Machine-learning estimates, not calculations

crystal & space group & case & method & remark & result \\
\hline
HfZrO4 & Pc & Zn_Zr-Hf_i pair, an ordered alloy & ML-predicted HSE06 & - & binding energy with the Fermi level at mid-gap 2.84 eV \\
SiGe, ordered as zinc blende (the real alloy is random) & - & Be_Ge-Pd_Ge complex & surrogate HSE06 & - & energy gain upon Be_Ge(-2) + Pd_Ge(+1) → Be_Ge–Pd_Ge(-1) 0.65 eV \\
wurtzite GaN & P63mc & Nb_Ga-Co_i complex & ML-estimated HSE06 & shallow levels aren't counted & (+4/+3) level measured from the valence band maximum 0.61 eV \\
baddeleyite-type HfO2 & - & nearest-neighbor pair of tellurium on the oxygen site and a silicon atom occupying a hafnium site & ML-estimated HSE06 & - & charge-neutral pair binding energy 2.26 eV \\
MgO & Fm-3m & Ti on Mg's site next to Zn on Mg's site & ML-estimated HSE06 & - & binding energy (positive if they attract) (Ti_Mg(0) + Zn_Mg(0) → Ti_Mg–Zn_Mg(0)) 0.14 eV \\
bixbyite In2O3 & Ia-3 & Nb replacing an In atom beside a La_In substitution & ML-HSE06 & - & equilibrium binding energy at mid-gap 0.2 eV \\
Si-I & - & interstitial vanadium neighboring a substitutional Al impurity & ML-estimated HSE06 & - & binding energy (positive if they attract) (Al_Si(-1) + vanadium_i(+2) → Al_Si–vanadium_i(+1)) 1.17 eV \\
cubic BAs & F-43m & chlorine substituting for arsenic next to an arsenic vacancy & ML-estimated HSE06 & shallow levels aren't counted & 0/-1 thermodynamic level (from VBM) 1.6 eV \\
anatase TiO2 & - & interstitial Be and substitutional C on the O site side by side & ML-HSE06 & - & E_B (neutral) 1.95 eV \\
litharge-type SnO & - & Sb in interstitial configuration carrying total charge +1 & ML-predicted r2SCAN & - & long-range migration barrier 0.81 eV \\
bixbyite Sc2O3 & - & extra C atom between lattice sites next to one N atom in an interstitial position & ML-predicted HSE06 & - & binding energy of the +3 complex 2.27 eV \\
wurtzite AlN & - & Fe_i defect immediately neighbouring the N interstitial & ML-HSE06 & - & complex binding energy for total charge +3 -0.19 eV \\
cubic ZnSe & - & O at an interstitial site adjacent to Ga on the Zn sublattice & surrogate HSE06 & - & charge-neutral pair binding energy 0.15 eV \\
wurtzite ZnO & P63mc & P on Zn's site next to S on O's site & ML-predicted HSE06 & shallow levels aren't counted & location of ε(+3/+1) above the valence band edge 1.6 eV \\
monoclinic Ga2O3 & - & defect pair of a vanadium interstitial and Zr at the Ga position & surrogate HSE & shallow levels aren't counted & transition level above valence band (+2/+1) 3.49 eV \\
4H-SiC & - & substitutional Sb on the Si sublattice next to a C interstitial & ML-HSE06 & - & neutral complex dissociation energy 1.08 eV \\
InP & - & interstitial Hf atom with charge 0, zinc-blende & estimated r2SCAN & - & long-range migration barrier 1.35 eV \\
corundum (Al2O3) & - & F on O's site next to Fe on Al's site & ML-estimated HSE06 & - & reaction energy gain for F_O(+1) + Fe_Al(-1) → F_O–Fe_Al(0) 0.85 eV \\
YF3 & Pnma & interstitial Se atoms with charge 0, orthorhombic & ML-estimated r2SCAN & - & long-range migration barrier 0.57 eV \\
zinc-blende BN & - & nearest-neighbour pair of Al substituting for B and the S_N substitutional defect & ML-HSE06 & shallow levels aren't counted & E(+1/-1) − E_VBM 5.79 eV \\
rhombohedral LaAlO3 & - & Ca_La substitutional defect and the I_O substitutional defect on neighbouring sites & ML-estimated HSE06 & shallow levels aren't counted & +2/0 level relative to the VBM 0.85 eV \\
zinc-blende AlAs & - & substitutional Li on the Al site as a nearest neighbour of La substituting for Al & ML-HSE06 & - & E_B (neutral) 0.35 eV \\
β-Si3N4 & - & Hf substituting for Si paired with a Cr_i interstitial & ML-estimated HSE06 & shallow levels aren't counted & position of the +3/+2 level above the VBM 0.15 eV \\
sinoite (Si2N2O) & - & Al at a Si site next to I substituting for O & estimated HSE06 & - & binding energy of the neutral pair 5.74 eV \\